# Estimates from a network trained on simulations for real and hypothetical materials (not simulated directly)

With ML-r²SCAN+rVV10, we obtain for a bilayer of La2SI2 (remark: this method failed a lab check) an energy per unit area required to separate the layers of 0.207 J/m².
With ML-r²SCAN+rVV10, we obtain for bilayer B2Te2O9 (remark: this method failed a lab check) an energy per unit area required to separate the layers of 0.428 J/m².